Machine-learning estimates, not calculations

TiSi₂ (001) [Cmcm]/LaCu₂ (101̄1) [P6/mmm] junction; ML-predicted r2SCAN+rVV10; work of separation (WoS) 2.67 J/m2